formula; space group; case; functional; remark; result
TlTeI; P21/c; -; ML-r2SCAN+rVV10; -; effective hole mass 0.77 mₑ
K2AgGaAs2; #72; -; ML-DD-RSH-CAM with spin-orbit coupling; -; estimated bandgap energy 1.07 eV
Rb2SrThS4; #10; -; ML-r2SCAN+rVV10; without LO-TO splitting; highest phonon wavenumber at q = 0 (without LO–TO splitting) 286 1/cm
amorphous Si0.53Y0.33Ta0.14O1.316N0.393; -; -; an ML model of a learned potential; -; mass density 4.41 g/cm³
CaMgAl4C4; #25; -; ML-r2SCAN meta-GGA; -; high-frequency relative permittivity 7.77
NiSi5(103) slab; #123; -; ML-r2SCAN meta-GGA; -; workfunction 4.71 eV
interface of AlPSb (56.25% Sb) with In0.75Ga0.25As0.5P0.5 on a (001) InP substrate; -; -; ML-HSE06 with spin–orbit coupling; this method failed a lab check; VBM of AlP0.4375Sb0.5625 relative to In0.75Ga0.25As0.5P0.5 0.14 eV
NbAl2; P63/mmc; (10-12) surface; ML-DFT (PBEsol); -; surface energy γ 1.71 J m-2
Sr6Si2NH(110) slab; #14; -; ML-r2SCAN+rVV10; -; surface energy γ 0.74 J m-2
tetragonal Ba2ZrO4 (001) deposited on orthorhombic ScAlN2 (010) [wurtzite (10-10)]; -; -; ML-r2SCAN+rVV10; this method failed a lab check; separation work 1.39 J m-2
LaLuW2N6; #15; -; ML-HSE06 hybrid DFT; -; estimated bandgap energy 3.18 eV
ZnPuO4; #30; -; ML-r2SCAN meta-GGA; without LO-TO splitting; highest phonon wavenumber at q = 0 (without LO–TO splitting) 730 1/cm